These calculated values have been blurred a little, so none is exact

formula, space group, case, theory, remark, result
orthorhombic Si2N2O, -, F_O-P_Si pair, approximate HSE06, -, location of ε(+2/+1) above the valence band edge 1.96 eV
diamond-cubic Ge, Fd-3m, In_Ge-S_Ge pair, approximate HSE06, -, E(+1/0) − E_VBM 0.86 eV
HfZrO4, Pc, "complex of Ta at a Hf site and an O vacancy, an ordered alloy", approximate HSE06, -, -1/-2 ionization level above the VBM 4.99 eV
silicon, -, single Se atom replacing Si adjacent to the As_Si substitutional defect, approximate HSE06, at or just beyond a band edge in HSE06, transition level above valence band (+2/+1) -0.23 eV